Estimates, from a fitted model

Columns: ML-estimated elastic constant C13 [GPa]; ML-estimated heat of formation [eV per atom]; ML-estimated thermal conductivity [W/(cm K)]; ML-estimated volume per atom [Å³]; ML-estimated highest phonon frequency ω_max [cm⁻¹]
TbLi2KSeO6 | 40, -2.29, 0.0154, 12.80, 837
Te0.95Se0.05 | 24, -0.02, 0.0130, 33.5, 158
F2 | 2.7, -0.22, 0.0233, 15.15, 1108
Al3Ga4 | 49, -0.03, 0.65, 18.19, 297
YCo2B2Si | 100, -0.62, 0.206, 11.94, 684
Co5Si3 (P6_3/mcm, No. 193) | 120, -0.45, 0.113, 11.11, 441
KLiSeO4 | 19, -1.65, 0.0161, 15.48, 939
Sn2Sb2Te5 | 24, -0.24, 0.0054, 32.0, 155
Fe0.2Co0.8 | 150, -0.04, 0.96, 11.38, 276
Pb2HfS3Br2 (P4/mbm, No. 127) | 16, -1.14, 0.0065, 26.4, 345
Ti0.25Al0.75B1.97 | 53, -0.35, 0.66, 8.65, 930
Rb2SeMo3O12 | 24, -1.89, 0.0129, 15.57, 1012
Yb1.9Dy0.1S3 | 32, -2.18, 0.0153, 22.8, 316
Sm3As4Cl3O13 | 45, -2.37, 0.0299, 15.78, 877
NdCd2 | 43, -0.41, 0.165, 25.1, 139
Ir3Pd8 | 180, 0.08, 0.72, 14.48, 222